Estimates, from a fitted model

ML-estimated θ_D [kelvin]
HoAs3: 261
Mg3Mn2Sn18: 210
CuSi3Pt: 363
Co0.8Fe0.2N: 460
Li2Ti2P2O: 454
Ni6Ti6C: 428
Li7C3 [Pnma]: 574
ScSiS3: 308
Lu6RuSb2: 202
LaMn2Pd2: 201
Hf2MgC: 335
Na0.8Ca0.2Cu3Ru4O12: 532
Gd0.85Y0.15Ni3: 314
Zn3Si2Te6: 185
In0.15Mg0.85Pd1.25Sb [F-43m]: 249
Li2Mn3W: 320
CdSn: 132
Mg2TaAg3O6: 347
Sc3Si6Pt20 [Fm-3m]: 269
Na2RbGdV2Se8: 163
PtAl6Ge2O9: 577
HfIn3: 258
TiC0.9405O0.0095: 940
Ba3Li4As4: 278
Eu2Te2O7 [Fd-3m]: 318
ReAlNi2: 321
AgZrCuSe3: 191
CeCu0.79In1.21: 213
SiBi: 169
La(InRu)2: 216
SnMoPd: 262
In2Pt2O7: 420